Machine-learning estimates, not calculations

[surrogate r²SCAN+rVV10] interface between Al(001) and N-terminated Ta2N(0001) (ε-Fe2N structure) (remark: this method has passed no lab check, and failed one on pairs that react): interfacial cleavage energy = 2.28 J/m2
[surrogate r²SCAN+rVV10] rhombohedral NdAlO3(10-14)/cubic BaF2(110): work of separation (WoS) = 0.89 J/m2